Machine-learning estimates, not calculations

Compound & Symmetry & Case & Theory & Result \\
\hline
monoclinic HfO2 & P21/c & C on O's site next to P on Hf's site & surrogate DFT-HSE06 & E$_{bind}$ (positive means attraction) for (C$_{\mathrm{O}}$-P$_{\mathrm{Hf}}$)$^{+5}$ formed from C$_{\mathrm{O}}^{+4}$ + P$_{\mathrm{Hf}}^{+1}$ 1.75 eV \\
tetragonal SrTiO3 & I4/mcm & As on Sr's site next to Na on Sr's site & estimated DFT-HSE06 & E$_{bind}$ (positive means attraction) for neutral defects 2.49 eV \\
HfZrO$_4$ (HZO) & Pc, No. 7 & (Sr$_{\mathrm{Hf}}$–Sb$_{\mathrm{Hf}}$) defect complex, chemically ordered alloy & estimated DFT-HSE06 & E$_{bind}$ (positive means attraction) for (Sb$_{\mathrm{Hf}}$-Sr$_{\mathrm{Hf}}$)$^{-1}$ formed from Sb$_{\mathrm{Hf}}^{+1}$ + Sr$_{\mathrm{Hf}}^{-2}$ 0.48 eV \\
AlN (aluminum nitride) & - & (B$_{\mathrm{Al}}$–Ag$_{\mathrm{Al}}$) defect complex & estimated DFT-HSE06 & E$_{bind}$ (positive means attraction) for (Ag$_{\mathrm{Al}}$-B$_{\mathrm{Al}}$)$^{0}$ formed from Ag$_{\mathrm{Al}}^{0}$ + B$_{\mathrm{Al}}^{0}$ 0.64 eV \\